Estimates for ideal, clean interfaces

Formula; Method; Work of separation per unit area [J/m2]
P63/mmc Re(0001) on P6/mmm MgB2(10-10); surrogate r2SCAN+rVV10; 5.1